Estimated by a model fitted to DFT

compound, system, functional, migration barrier [eV]
corundum Al₂O₃, "Fe hopping between interstitial positions, 4+ charge state", ML-predicted hybrid DFT (HSE06), 4.09